Approximate values from a learned model for real and hypothetical materials (not calculations)

According to ML-r2SCAN+rVV10 with HSE06 band edges, a purple plague (111) contact to ML platinum disulfide (remark: this method failed a lab check) has an E_c − E_F at the interface of 1.02 eV. At the ML-r2SCAN+rVV10 with HSE06 band edges level, a zirconium silicon selenide contact to ML zirconium nitride chloride (remark: this method failed a lab check) shows an E_c − E_F at the interface of 0.37 eV. According to ML-r2SCAN+rVV10 with HSE06 band edges, monolayer SnS on Ir(111) (remark: this method failed a lab check) has an E_c − E_F at the interface of 0.96 eV. At the ML-r2SCAN+rVV10 with HSE06 band edges level, an indium(001) contact to ML molybdenum ditelluride (remark: this method failed a lab check) shows an E_c − E_F at the interface of 0.46 eV. According to ML-r2SCAN+rVV10 with HSE06 band edges, a cobalt(0001) contact to ML bismuth telluride (remark: this method failed a lab check) has an E_c − E_F at the interface of -0.82 eV. At the ML-r2SCAN+rVV10 with HSE06 band edges level, a nickel(111) contact to ML antimonene (remark: this method failed a lab check) shows an E_c − E_F at the interface of 0.89 eV. At the ML-r2SCAN+rVV10 with HSE06 band edges level, monolayer phosphorene on Ru(11-20) (remark: this method failed a lab check) shows an E_c − E_F at the interface of 0.68 eV. According to ML-r2SCAN+rVV10 with HSE06 band edges, an iridium(100) contact to ML bismuth oxyiodide (remark: this method failed a lab check) has an E_c − E_F at the interface of -0.34 eV. At the ML-r2SCAN+rVV10 with HSE06 band edges level, a nickel disilicide (110) contact to ML WSSe (S side down) (remark: this method failed a lab check) shows an E_c − E_F at the interface of 0.87 eV. At the ML-r2SCAN+rVV10 with HSE06 band edges level, monolayer Bi2Te3 on NiAl(110) (remark: this method failed a lab check) shows an E_c − E_F at the interface of -0.73 eV. At the ML-r2SCAN+rVV10 with HSE06 band edges level, a platinum(100) contact to ML gallium(II) sulfide (remark: this method failed a lab check) shows an E_c − E_F at the interface of 1.11 eV. According to ML-r2SCAN+rVV10 with HSE06 band edges, a Cu3Au(111) contact to ML bismuth oxybromide (remark: this method failed a lab check) has an E_c − E_F at the interface of -0.33 eV.